Formula, Functional, Remark, Threshold voltage shift ΔV_th [V]
amorphous SiO2/HfO2 gate stack with 50% Be–50% W oxide dipole layer, ML-DFT (r2SCAN), a learned potential made the glass; this method failed a lab check; the HfO2 is largely crystalline, 0.01
amorphous SiO2/HfO2 gate stack with 75% Tb–25% Mg oxide dipole layer, ML-DFT (r2SCAN), a learned potential made the glass; this method failed a lab check; the HfO2 is largely crystalline, -0.41
amorphous SiO2/HfO2 with an oxide layer of 75% Pm and 25% Bi, ML-DFT (r2SCAN), a learned potential made the glass; this method failed a lab check; the HfO2 is largely crystalline, -0.64
amorphous SiO2/HfO2 with an oxide layer of 50% W and 50% P, ML-DFT (r2SCAN), a learned potential made the glass; this method failed a lab check; the HfO2 is largely crystalline, -0.34
amorphous SiO2/HfO2 gate stack with 75% Ba–25% Mo oxide dipole layer, ML-DFT (r2SCAN), a learned potential made the glass; this method failed a lab check; the HfO2 is largely crystalline, -1.15
amorphous SiO2/HfO2 gate stack with 75% Sn–25% U oxide dipole layer, ML-DFT (r2SCAN), a learned potential made the glass; this method failed a lab check; the HfO2 is largely crystalline, -0.07
amorphous SiO2/HfO2 gate stack with 75% Al–25% Ga oxide dipole layer, ML-DFT (r2SCAN), a learned potential made the glass; this method failed a lab check; the HfO2 is largely crystalline, 0.20
amorphous SiO2/HfO2 gate stack with 75% Sr–25% Ag oxide dipole layer, ML-DFT (r2SCAN), a learned potential made the glass; this method failed a lab check; the HfO2 is largely crystalline, -1.25
amorphous SiO2/HfO2 gate stack with 50% Li–50% Nd oxide dipole layer, ML-DFT (r2SCAN), a learned potential made the glass; this method failed a lab check; the HfO2 is largely crystalline, -0.73
amorphous SiO2/HfO2 gate stack with 75% Ga–25% Be oxide dipole layer, ML-DFT (r2SCAN), a learned potential made the glass; this method failed a lab check; the HfO2 is largely crystalline, 0.13
amorphous SiO2/HfO2 gate stack with 50% Sn–50% U oxide dipole layer, ML-DFT (r2SCAN), a learned potential made the glass; this method failed a lab check; the HfO2 is largely crystalline, -0.14
"amorphous SiO2/HfO2 with an oxide layer of 50% Ba and 50% Po, at 10.9×10¹⁴ cations/cm²", ML-DFT (r2SCAN), a learned potential made the glass; this method failed a lab check; the HfO2 is largely crystalline, -1.23
amorphous SiO2/HfO2 gate stack with 75% Ag–25% W oxide dipole layer, ML-DFT (r2SCAN), a learned potential made the glass; this method failed a lab check; the HfO2 is largely crystalline, -0.87
amorphous SiO2/HfO2 gate stack with 50% Lu–50% Nd oxide dipole layer, ML-DFT (r2SCAN), a learned potential made the glass; this method failed a lab check; the HfO2 is largely crystalline, -0.42
amorphous SiO2/HfO2 gate stack with 75% Sc–25% Na oxide dipole layer, ML-DFT (r2SCAN), a learned potential made the glass; this method failed a lab check; the HfO2 is largely crystalline, -0.62
"SiO2/HfO2 (amorphous, dipole layer: Tl oxide, cation dose: 10.9×10¹⁴/cm²)", ML-DFT (r2SCAN), a learned potential made the glass; this method failed a lab check; the HfO2 is largely crystalline, -1.16
amorphous SiO2/HfO2 with an oxide layer of 75% B and 25% Ge, ML-DFT (r2SCAN), a learned potential made the glass; this method failed a lab check; the HfO2 is largely crystalline, -0.15
amorphous SiO2/HfO2 gate stack with 75% Ho–25% B oxide dipole layer, ML-DFT (r2SCAN), a learned potential made the glass; this method failed a lab check; the HfO2 is largely crystalline, -0.28
amorphous SiO2/HfO2 with an oxide layer of 75% W and 25% Gd, ML-DFT (r2SCAN), a learned potential made the glass; this method failed a lab check; the HfO2 is largely crystalline, -0.22
amorphous SiO2/HfO2 gate stack with 75% Sn–25% Ca oxide dipole layer, ML-DFT (r2SCAN), a learned potential made the glass; this method failed a lab check; the HfO2 is largely crystalline, -0.25
amorphous SiO2/HfO2 gate stack with 75% Sn–25% Li oxide dipole layer, ML-DFT (r2SCAN), a learned potential made the glass; this method failed a lab check; the HfO2 is largely crystalline, -0.27
amorphous SiO2/HfO2 with an oxide layer of 50% Ga and 50% Sm, ML-DFT (r2SCAN), a learned potential made the glass; this method failed a lab check; the HfO2 is largely crystalline, -0.25
amorphous SiO2/HfO2 gate stack with 75% Li–25% Ag oxide dipole layer, ML-DFT (r2SCAN), a learned potential made the glass; this method failed a lab check; the HfO2 is largely crystalline, -1.05
amorphous SiO2/HfO2 with an oxide layer of 50% Ta and 50% Ra, ML-DFT (r2SCAN), a learned potential made the glass; this method failed a lab check; the HfO2 is largely crystalline, -0.76